Ca3 F1 Na1 O12 P3 Sm1 in P-3 was studied in ML-r²SCAN and HSE06, where its static k value equals 10.9.
The Sn–V exchange defect in Sn3 V5 in I4/mcm (charge: 0) was studied in ML-r2SCAN, where its antisite pair formation energy (nearby sites) equals 1.94 eV.
a (201)-oriented C3 Sc2 Ta2 surface in C2/m was studied in an ML model of the study of adsorption in HSE06+D4 (starting from r²SCAN's structures), where its H adsorption energy (HSE06+D4) equals -1.33 eV.
Ge16Si18As7Te54Se5 glass was studied in ML-r²SCAN+D3 (remark: a learned potential made the glass), where its estimated bandgap without tail states equals 1.17 eV.
a (10-11)-oriented F6 K1 Na1 Ti1 surface in P312 was studied in ML-r2SCAN, where its surface energy per unit area equals 0.25 J/m^2.
(Ta2O5)0.46(TiO2)0.394(HfO2)0.146 glass was studied in ML-r²SCAN+rVV10 (remark: a learned potential made the glass), where its mass density (ρ) equals 6.96 g/cm^3.
Within ML-r²SCAN+rVV10 with HSE06 band edges, the NaCl(100) (Fm-3m)/ZnO(10-10) (P6_3mc) heterojunction is found to have a ΔEv (film relative to the substrate) of -1.54 eV.
A magnesium dopant on a copper site in Cu1 O4 S1 in Pban was studied in an ML model of the study of a defect (r²SCAN, against HSE06's band edges) (remark: further charges may be stable), where its energy of formation of the defect with the Fermi energy at the gap centre, in the growth limit that favours it equals 0.96 eV.